crystal & functional & remark & density [g/cm^3] \\
\hline
amorphous Si79B15Ge6 oxide & ML-r2SCAN+rVV10 & a learned potential made the glass & 2.25 \\
amorphous Sn29S71 & ML-r2SCAN+rVV10 & a learned potential made the glass & 3.58 \\
a-Si–B–P–O–N (26.2 at.% Si, 5.9 at.% B, 2.8 at.% P, 58.6 at.% O and 6.5 at.% N) & ML-r2SCAN+rVV10 & a learned potential made the glass & 2.24 \\
a-SiAsTe (atomic ratio Si:As:Te = 11:38:51) & ML-r2SCAN+rVV10 & a learned potential made the glass & 4.98 \\
amorphous Fe65Pt16B9Zr10 & ML-r²SCAN & a learned potential made the glass & 9.50 \\
a-Nb–Si–O (23.8 at.% Nb, 5.6 at.% Si and 70.6 at.% O) & ML-r2SCAN+rVV10 & a learned potential made the glass & 3.76 \\
a-Ga16As13S71 & ML-r2SCAN+rVV10 & a learned potential made the glass & 2.83 \\
a-Al–Bi–O (26.8 at.% Al, 13.2 at.% Bi and 60 at.% O) & ML-r2SCAN+rVV10 & a learned potential made the glass & 5.55 \\
a-ZrTeS (atomic ratio Zr:Te:S = 31:32:37) & ML-r2SCAN+rVV10 & a learned potential made the glass & 4.83 \\
amorphous Y84Mg16 oxynitride with 50% N & ML-r2SCAN+rVV10 & a learned potential made the glass & 4.78 \\
a-GeSbTeSe (atomic ratio Ge:Sb:Te:Se = 24:30:31:15) & ML-r2SCAN+rVV10 & a learned potential made the glass & 5.57 \\
a-Si–Al–O–N (32.3 at.% Si, 2.1 at.% Al, 61.7 at.% O and 3.9 at.% N) & ML-r2SCAN+rVV10 & a learned potential made the glass & 2.30 \\